These calculated values have been blurred a little, so none is exact

Calculations on a N–N defect pair (Nᵢ–Nᵢ) in wurtzite GaN with approximate DFT-HSE06 yield a complex binding energy (EF at midgap, positive means attraction) of 2.14 eV.
With approximate DFT-HSE06, we obtain for Si on Hf's site next to Ta on Hf's site in HfO2 (Pca21) (remark: some electrons of Si_Hf–Ta_Hf(-7) may be the host's own; Si_Hf–Ta_Hf(-7) may not be converged; some electrons of Ta_Hf(-5) may be the host's own; Ta_Hf(-5) may not be converged) a complex binding energy (Si_Hf²⁻ + Ta_Hf⁵⁻ ⇌ (Si_Hf-Ta_Hf)⁷⁻, positive means attraction) of -0.6 eV.
With approximate DFT-HSE06, we obtain for a vacancy–vacancy defect pair (V_C–V_C) in 3C-SiC a complex binding energy (V_C²⁺ + V_C²⁺ ⇌ (V_C-V_C)⁴⁺, positive means attraction) of -1.33 eV.
Calculations on a C–Ga defect pair (C_Si–Ga_Si) in c-Si with approximate DFT-HSE06 yield a complex binding energy (C_Si⁰ + Ga_Si⁻ ⇌ (C_Si-Ga_Si)⁻, positive means attraction) of -0.08 eV.